Surrogate-model predictions

formula & method & remark & result \\
\hline
A15 Cr3Si(110) on top of rhombohedral Sb(0001) & ML-predicted r²SCAN+rVV10 & - & work per unit area to separate the interface into two free surfaces 3.26 J/m^2 \\
fcc Cu(100) on top of orthorhombic NiSi(011) & ML-predicted r²SCAN+rVV10 & - & work per unit area to separate the interface into two free surfaces 3.02 J/m^2 \\
P4/nmm PaAs2(001) on P4/mmm MnPd(001) & ML-predicted r²SCAN+rVV10 & - & work per unit area to separate the interface into two free surfaces 3.55 J/m^2 \\
P-6m2 MoC(10-10) on P4/nmm AgLaOS(001) & ML-predicted r²SCAN+rVV10 & this method failed a lab check: work of separation & work per unit area to separate the interface into two free surfaces 1.9 J/m^2 \\
face-centered cubic Pb(111) on top of tetragonal WSi2(110) & ML-predicted r²SCAN+rVV10 & - & work per unit area to separate the interface into two free surfaces 1.65 J/m^2 \\
Fd-3m HfW2(111) on Im-3m Nb(110) & ML-predicted r²SCAN+rVV10 & - & work per unit area to separate the interface into two free surfaces 5.75 J/m^2 \\
tetragonal Mo5Ge3(101) on top of cubic ScAl3(111) & ML-predicted r²SCAN+rVV10 & - & work per unit area to separate the interface into two free surfaces 3.12 J/m^2 \\
P4/nmm AgLaOS(001) on R3m InGaZnO4(11-20) & ML-predicted r²SCAN+rVV10 & - & work per unit area to separate the interface into two free surfaces 1.1 J/m^2 \\
hexagonal C(0001) on top of cubic SrCl2(111) & ML-predicted r²SCAN+rVV10 & this method failed a lab check: work of separation & work per unit area to separate the interface into two free surfaces 0.05 J/m^2 \\
P-31c Ti6O(0001) on Fd-3m LaNi2(111) & ML-predicted r²SCAN+rVV10 & - & work per unit area to separate the interface into two free surfaces 3.02 J/m^2 \\
orthorhombic perovskite-structured LaGaO3(100)–Sr(001) interface & ML-predicted r²SCAN+rVV10 & this method failed a lab check: a work of adhesion's change between two substrates & reversible work per unit area to separate the interface into two free surfaces 1.57 J/m^2 \\
Pm-3m CsPbBr3(110) on P21/c As2Se3(010) & ML-predicted r²SCAN+rVV10 & - & work per unit area to separate the interface into two free surfaces 0.25 J/m^2 \\
NaCl-type HoS(100) on top of cubic CaS(100) & ML-predicted r²SCAN+rVV10 & this method failed a lab check: work of separation & work per unit area to separate the interface into two free surfaces 1.42 J/m^2 \\
tetragonal AgTcO4(101) on top of emplectite BiCuS2(001) & ML-predicted r²SCAN+rVV10 & - & work per unit area to separate the interface into two free surfaces 0.55 J/m^2 \\
marcasite-type NiSb2(010) on top of β-Co(110) & ML-predicted r²SCAN+rVV10 & - & work per unit area to separate the interface into two free surfaces 2.71 J/m^2 \\
hexagonal NbSe2(0001) on top of rhombohedral SrUO4(01-12) & ML-predicted r²SCAN+rVV10 & this method failed a lab check: work of separation & work per unit area to separate the interface into two free surfaces 0.37 J/m^2 \\